{"compound": "Mg7In2CoSn10", "space_group": "P3m1", "method": "ML-r²SCAN", "longitudinal elastic wave velocity (vl) [km/s]": 3.55}
{"compound": "Mg2Pd4InW", "space_group": "R-3m", "method": "ML-r²SCAN", "longitudinal elastic wave velocity (vl) [km/s]": 4.42}
{"compound": "Cu3Ru4O12", "space_group": "R-3", "method": "ML-r2SCAN+U", "longitudinal elastic wave velocity (vl) [km/s]": 7.50}
{"compound": "Pt3Ag2Zn", "space_group": "Cmmm", "method": "ML-r²SCAN", "longitudinal elastic wave velocity (vl) [km/s]": 3.99}
{"compound": "Cs4Rb2Y2FeF18", "space_group": "P21/c", "method": "ML-r2SCAN+U", "longitudinal elastic wave velocity (vl) [km/s]": 3.13}
{"compound": "Pt3Bi4", "space_group": "C2/m", "method": "ML-r²SCAN", "longitudinal elastic wave velocity (vl) [km/s]": 3.05}
{"compound": "RbInSe2 (rubidium indium diselenide)", "space_group": "C2/c", "method": "ML-r2SCAN+rVV10", "longitudinal elastic wave velocity (vl) [km/s]": 2.76}
{"compound": "CaLa2Ni4Ga2", "space_group": "C2/m", "method": "ML-r²SCAN", "longitudinal elastic wave velocity (vl) [km/s]": 4.09}